# Output of a DFT surrogate (not calculations)

When monoclinic In3GaSeS3 (Pm) is calculated with ML-r2SCAN meta-GGA, the electronic permittivity by r2SCAN is 7.6.

We ran ML-r2SCAN meta-GGA on LaYS3 (P21/m) and found that its electronic permittivity by r2SCAN is 6.5.

When InAlF4 (P4/mmm) is calculated with ML-r2SCAN meta-GGA, the electronic permittivity is 2.9.

When AgBSeS (Cc) is calculated with ML-r2SCAN meta-GGA, the electronic permittivity is 7.6.

We ran ML-r2SCAN meta-GGA on orthorhombic AlCoGeSbP4 (Pmc21) and found that its electronic permittivity is 17.

We ran ML-r2SCAN meta-GGA on tetragonal Zr15Cu4PbWO37 (P4/nmm) and found that its electronic permittivity by r2SCAN is 5.8.

We ran ML-r²SCAN+U and HSE06 on rhombohedral KBeP3O9 (R3) and found that its electronic permittivity is 2.3.

We ran ML-HSE06, on the structure from r²SCAN+U on triclinic CuNiCr2O8 (P-1) and found that its electronic permittivity is 4.6.

We ran ML-r²SCAN and HSE06 on Cs2Co3Se4 (Ibam) and found that its electronic permittivity is 5.3.

We ran ML-r²SCAN+U and HSE06 on tetragonal Ba4Fe5PSeO16 (P42nm) and found that its electronic permittivity is 4.1.

When monoclinic HfAl2Si2O9 (Cm) is calculated with ML-HSE06 hybrid DFT, the electronic permittivity is 2.8.

When Sc2Ge2Te7 (C2) is calculated with ML-r2SCAN meta-GGA, the electronic permittivity by r2SCAN is 11.

When monoclinic Ba2NaMo5O12 (C2/m) is calculated with ML-r²SCAN+U and HSE06, the electronic permittivity is 6.4.

We ran ML-HSE06 hybrid DFT on rhombohedral titanium disulphide (R-3m) and found that its electronic permittivity is 12.

When orthorhombic Y2Te2S (Pnma) is calculated with ML-r²SCAN and r²SCAN+rVV10, the electronic permittivity is 9.

When orthorhombic lead nickel tungstate (Pnma) is calculated with ML-r2SCAN meta-GGA, the electronic permittivity by r2SCAN is 6.2.

We ran ML-HSE06 hybrid DFT on monoclinic ZrOSBr6 (P21/c) and found that its electronic permittivity is 3.7.

We ran ML-r²SCAN+U and PBEsol+U on monoclinic Pb3ZnCoO6 (C2/c) and found that its electronic permittivity is 7.7.

We ran ML-r²SCANh on monoclinic strontium molybdate(VI) (P21/c) and found that its electronic permittivity is 3.1.

We ran ML-r2SCAN meta-GGA on tetragonal SrCaF4 (I41/amd) and found that its electronic permittivity by r2SCAN is 2.2.

When rhombohedral Sc6TeO12 (R-3) is calculated with ML-r2SCAN meta-GGA, the electronic permittivity by r2SCAN is 4.3.

We ran ML-HSE06 hybrid DFT on trigonal AlSF (P3m1) and found that its electronic permittivity is 3.3.

When KBaAs3O9 (P-1) is calculated with ML-HSE06 hybrid DFT, the electronic permittivity is 2.7.

We ran ML-r2SCAN meta-GGA on monoclinic barium selenite (P21/m) and found that its electronic permittivity is 3.3.